Ca2Ag2O5 (R3) was studied in ML-r2SCAN meta-GGA, where its hole density of states mass equals 11 m_e. Within ML-r2SCAN meta-GGA, Ni8Cu6Sb5 (I-4) is found to have a least unscreened plasma energy over polarisations of 3.0 eV. LaHf2Zn6 (P6/mmm) was studied in ML-r2SCAN meta-GGA, where its resistivity times mean free path equals 15 ×10⁻¹⁶ Ω m². Within ML-r2SCAN meta-GGA, Ti5VGaIrO12 (P212121) is found to have a Curie Weiss temperature of -49 K. Within ML-r2SCAN meta-GGA, Ba2PtH4 (I4/mmm) is found to have a r2SCAN gap without the coupling of 1.5 eV. MoNiPt2 (I4/mmm) was studied in ML-r2SCAN meta-GGA, where its Curie Weiss temperature equals 59 K. Mg2Ga3Sn (Pmm2) was studied in ML-r2SCAN meta-GGA, where its permittivity at 633 nm (ε2) equals 23. C16H14N4O2Se (P-1) was studied in ML-r²SCAN+rVV10 shifted to the HSE06 gap, where its efficiency of an ideal solar cell 0.5 μm thick by direct absorption equals 2 %. Within ML-r2SCAN meta-GGA, BaBeZnS3 (Cmcm) (calculated at 300 K) is found to have a lattice thermal diffusivity of 1.3 mm²/s. Within ML-r²SCAN+rVV10 and r²SCAN, CsYMgSe3 (Cmcm) is found to have an electron polaron mass of 1.2 m_e. La4MnTe2Se (I-43m) was studied in ML-r²SCAN+rVV10, where its interband ε2 (3 eV) equals 6.1. Within ML-r2SCAN meta-GGA, Be2PaGa (P4/mmm) is found to have a reflectance (633 nm) of 59 %. Within ML-r²SCAN shifted to the HSE06 gap, HfZr3N4F4 (P-1) is found to have an onset of direct absorption at 10 per μm of 3.8 eV. Within ML-r²SCAN+rVV10, BaSrAlH8C13N5 (P2_1/m) is found to have a Debye temperature of 309 K. Within ML-r2SCAN meta-GGA, Sc5Sn2Al2 (Cmce) is found to have a volume of 23 Å³ per atom. Within ML-r2SCAN meta-GGA, ordered LaMg0.5Zn0.5 (P4/mmm) is found to have a sunlight absorbed by an opaque piece of 38 %. KMgPt2Ga4 (Amm2) was studied in ML-r2SCAN meta-GGA, where its reflectance (650 nm) equals 65 %. Ba4Lu4BeO14 (C2/c) was studied in ML-r2SCAN meta-GGA, where its electron Frohlich coupling equals 5. CoH3OBr3 (Pmc2_1) was studied in ML-r²SCAN+rVV10, where its cohesive energy with spin-orbit coupling equals 3.2 eV/atom. Pd20Sn13 (C2) was studied in ML-r2SCAN meta-GGA, where its elastic constant (C66) equals 40 GPa. Within ML-r2SCAN meta-GGA, Zr3Ru2Pd2Sb4 (Pm) is found to have a hydrostatic bulk modulus of 127 GPa. Within ML-r²SCAN+rVV10, TlRb2SiO2 (C2) is found to have an electron mass (along c) of 1.2 m_e. BaIr2 (Fd-3m) was studied in ML-r2SCAN meta-GGA, where its interband ε2 (0.5 eV) equals 38. MgFeSi4O10 (P4/ncc) was studied in ML-r²SCAN+U shifted to the HSE06 gap, where its refractive index at 589 nm (across c) equals 1.6.